Estimates from a network trained on simulations for possibly hypothetical materials (not simulated directly)

| Compound | Symmetry | Method | Result |
|---|---|---|---|
| MgLu₂SSe₃ | No. 1 | ML-r²SCAN+rVV10 | effective mass of holes 0.73 mₑ |
| single-layer MoS₂ on a Cu₃Au (111) electrode | - | ML-r²SCAN+rVV10 | unrelaxed W_sep 0.84 J m⁻² |